# Approximate values from a learned model for possibly hypothetical materials (not first-principles results)

With ML-r²SCAN, we obtain for monoclinic indium gallium selenide In7GaSe12 (#5) an electronic part of the relative permittivity (ε_el) of 6.83. With ML-r²SCAN, we obtain for the (302) surface of Y2O3 (Pa-3) an ionisation energy of 4.91 eV. With ML-r²SCAN, we obtain for triclinic bismuth tantalum oxide Bi3TaO7 (#2) a CBM effective mass of 1.23 mₑ. With ML-r²SCAN+rVV10, we obtain for trigonal C1 Mg6 N6 O3 Te2 (#164) an effective hole mass of 1.12 mₑ. Calculations on non-crystalline Si–Al–B–O (21.7 at.% Si, 10.7 at.% Al, 3.2 at.% B and 64.3 at.% O) with ML-r²SCAN+rVV10 (remark: a learned potential made the glass) yield a per-atom formation energy of -2.97 eV/atom. Calculations on the GaN–amorphous P0.8Ho0.2O1.5 interface with ML-r²SCAN with hybrid band edges (remark: a learned potential made the glass; this method failed a lab check; 4f levels left out) yield a conduction-band offset ΔE_c (barrier for electrons) of 4.34 eV. With ML-r²SCAN, we obtain for Ta3BiP6O24 (R3) a static dielectric constant ε_0 of 11.9. Calculations on non-crystalline Al–Ti–Hf–O (14.3 at.% Al, 12.9 at.% Ti, 8.6 at.% Hf and 64.3 at.% O) with ML-r²SCAN with HSE06's shift (remark: a learned potential made the glass; this method failed a lab check) yield a predicted E_g (Tauc) of 4.28 eV. With ML-r²SCAN, we obtain for triclinic NaBaP3O9·3H2O (#2) a shear modulus of 15.9 GPa. With ML-r²SCAN+rVV10 with HSE06 band edges, we obtain for P63mc ZnO(10-10) on F-43m ZnSe(110) a hole barrier from the film into the substrate of -1.33 eV. With ML-r²SCAN+rVV10 with HSE06 band edges, we obtain for the point defect V_W in rhombohedral Mo2 S4 Se2 W1 (#160) (in the growth limit that most favours this defect) (remark: further charges may be stable) a formation energy (E_F = E_g/2) of 3.79 eV. Calculations on 1L-ZrS2/NiSi2(111) with ML-r²SCAN+rVV10 yield a work of adhesion W_adh for rigid separation of 0.72 J/m^2.